Machine-learning estimates, not calculations

A nitrogen atom occupying an oxygen lattice site next to a calcium atom occupying an indium lattice site in bixbyite indium sesquioxide was studied in estimated HSE06, where its pair binding energy (isolated defects minus complex) for (Ca_In–N_O)^•••• formed from Ca_In^× + N_O^•••• equals 2.26 eV. Within ML-HSE06, a sodium atom occupying a hafnium lattice site next to a nitrogen atom occupying an oxygen lattice site in m-hafnium dioxide (remark: shallow levels aren't counted) is found to have an E(4+/3+) - E_VBM of 0.9 eV. An interstitial iron atom next to a zinc atom occupying a zirconium lattice site in m-zirconium oxide was studied in estimated HSE06, where its pair binding energy (isolated defects minus complex) for (Zn_Zr–Fe_i)′′ formed from Zn_Zr′′ + Fe_i^× equals 0.59 eV. Within surrogate HSE06, an interstitial lithium atom next to a titanium monovacancy in anatase titania (remark: shallow levels aren't counted) is found to have an E_CBM - E(1+/3-) of 1.94 eV. An interstitial potassium atom next to a scandium atom occupying an yttrium lattice site in C-type yttrium(III) oxide was studied in ML-estimated HSE06 (remark: shallow levels aren't counted), where its E(0/1-) - E_VBM equals 5.58 eV. Within surrogate HSE06, an interstitial nickel atom next to a nitrogen atom occupying an oxygen lattice site in beta-gallia (space group C2/m, No. 12) (remark: shallow levels aren't counted) is found to have an E(1+/0) - E_VBM of 3.03 eV. Within ML-predicted HSE06, an interstitial sodium atom next to a scandium atom occupying a carbon lattice site in 3C-silicon carbide (space group F-43m, No. 216) (remark: shallow levels aren't counted) is found to have an E(2+/1+) - E_VBM of 0.7 eV. An interstitial sodium atom next to a silver substitutional in silicon was studied in ML-HSE06 (remark: shallow levels aren't counted), where its E_CBM - E(1-/2-) equals 0 eV. A vacancy of Zn next to interstitial Co in ZnTe (space group F-43m) was studied in ML-HSE06, where its pair binding energy (isolated defects minus complex) for neutral defects equals 2.5 eV. Within ML-HSE06, an interstitial copper atom next to an interstitial beryllium atom in magnesia (remark: shallow levels aren't counted) is found to have an E(3+/1+) - E_VBM of 4.52 eV. Within ML-HSE06, a zirconium atom occupying an aluminum lattice site next to an arsenic atom occupying an aluminum lattice site in θ-aluminium oxide (space group C2/m, No. 12) (remark: shallow levels aren't counted) is found to have an E(3+/1+) - E_VBM of 2.59 eV. An interstitial chlorine atom next to a zinc atom occupying a tin lattice site in alpha-stannous oxide was studied in ML-estimated HSE06, where its pair binding energy (isolated defects minus complex) for EF at the CBM equals 0.62 eV. A sulfur atom occupying an oxygen lattice site next to a lanthanum atom occupying a zirconium lattice site in ordered Hf0.5Zr0.5O2 (space group Pc, No. 7) (an ordered alloy) was studied in ML-predicted HSE06, where its pair binding energy (isolated defects minus complex) for (La_Zr–S_O)^••••••• formed from La_Zr^• + S_O^•••••• equals 1.41 eV. Within ML-HSE06, an oxygen monovacancy next to a tantalum atom occupying a zinc lattice site in zinc(II) oxide is found to have a pair binding energy (isolated defects minus complex) for EF at the VBM of -2.39 eV. Sn on Si's site next to Sn on Si's site in β-Si3N4 (space group P63/m) was studied in ML-predicted HSE06, where its pair binding energy (isolated defects minus complex) for EF at the VBM equals -0.18 eV. Within estimated r2SCAN, migration of the C_N–V_N pair in orthorhombic disilicon dinitride oxide (neutral charge state) is found to have a migration barrier of 4.47 eV.